{"formula": "C₈H₄CaO₄", "sg": "#14", "xc": "ML-r2SCAN+rVV10", "CBM effective mass [m_0]": 6.2}
{"formula": "AuY₅", "sg": "#8", "xc": "ML-DFT (r2SCAN)", "estimated VBM–CBM gap [eV]": 0.00}
{"formula": "K₃Ag₂FeF₉", "sg": "#225", "xc": "ML-r2SCAN+U+rVV10", "Drude plasma frequency [eV]": 1.40}
{"formula": "amorphous TaHfLaON (20.2 at.% Ta, 9.4 at.% Hf, 4 at.% La, 47.7 at.% O and 18.6 at.% N)", "xc": "ML-DFT (r2SCAN)", "remark": "a learned potential made the glass", "static relative permittivity εr": 23.3}
{"formula": "Mn₄Zn₂ON", "sg": "#164", "xc": "ML-DFT (r2SCAN)", "shear modulus [GPa]": 66}
{"formula": "Sc₂MoGaC₂", "sg": "#194", "xc": "ML-DFT (r2SCAN)", "shear modulus [GPa]": 100}
{"formula": "LaC2 on GaN(10-10)", "xc": "ML-r2SCAN with HSE06 band edges", "remark": "this method failed a lab check", "electron injection barrier [eV]": 0.92}
{"formula": "Bi₂Te₂Se (0001)/AlP (110) heterojunction, coincidence cell 4", "xc": "ML-r2SCAN+rVV10 with HSE06 band edges", "VBM of Bi₂Te₂Se relative to AlP [eV]": 0.50}
{"formula": "Ni₆Ir₄Pd₂₅Au₁₀", "sg": "#69", "xc": "ML-DFT (r2SCAN)", "estimated VBM–CBM gap [eV]": 0.00}
{"formula": "VFe₂", "sg": "#18", "case": "(010)-oriented surface", "xc": "ML-r2SCAN+rVV10", "workfunction [eV]": 4.45}
{"formula": "Dy4Y6C3N3", "sg": "C2/m", "xc": "ML-DFT (r2SCAN)", "B0 [GPa]": 87}
{"formula": "Lu₁₂FeTa₃O₂₈", "sg": "#5", "xc": "ML-DFT (r2SCAN)", "CBM effective mass [m_0]": 18.1}